CuSrOSe [Cmc21] by ML-r²SCAN -> longitudinal g_max 52 mV m/N
BeMn28 [I-43m] by ML-r²SCAN -> spin polarization ratio at the Fermi energy (absolute value) 2 %
CaLi2GeTeSe3 [Cm] by ML-r2SCAN+rVV10 shifted to the HSE06 gap -> birefringence in the long-wavelength limit 0.11
ZrPdSbGa [F-43m] by ML-r²SCAN -> interband imaginary permittivity ε″ at 2 eV 20
Si3SnP4O18 [C2/c] by ML-r²SCAN -> C13 39 GPa
FeRu3O8 [Immm] by ML-HSE06 -> magnetization M 0.00 μB per atom
AgIrCoCr [F-43m] by ML-r²SCAN -> log-log slope of magnetic moment versus volume 1.2
Si14H12F12I2N2 [P-1] by ML-r2SCAN + SOC -> valence-band spin-splitting energy 0.0 meV
CuSr2As [Fm-3m] by ML-r2SCAN+rVV10 -> B/G ratio 1.4
FeAl2Nb2Ta2S28 [R-3] by ML-r²SCAN -> D_calc 3.3 g/cm³
USc3O7 [P21/m] by ML-r2SCAN+U -> largest sphere-integrated spin magnetic moment 0.9 μB
Ag2GaTa2Sc3S12 [I-4], at 300 K by ML-r²SCAN -> median velocity of the phonons responsible for heat conduction 1.9 km/s
MoNi3O6 [R-3] by ML-r²SCAN -> predicted band gap volume deformation potential 1.5 eV
PdY [Pnma] by ML-r²SCAN -> energy of zero-point lattice vibrations 21 meV atom⁻¹
Al2Co4La3 [C2/m] by ML-r²SCAN -> reflectance at the local minimum of the reflection spectrum 53 %
Tl5ZrH2IBr10 [Imm2] by ML-r2SCAN+rVV10 shifted to the HSE06 gap -> real part of the refractive index for E ∥ c at 589 nm 2.2